# Values estimated by a neural network

| compound | symmetry | system | theory | result |
|---|---|---|---|---|
| VFeCo₃RhAl₂ | P1, No. 1 | - | ML-DFT (r2SCAN) | estimated band gap 0.0 eV |
| TiNiAs | Pnma | (001) surface | ML-DFT (r2SCAN) | work function 4.3 eV |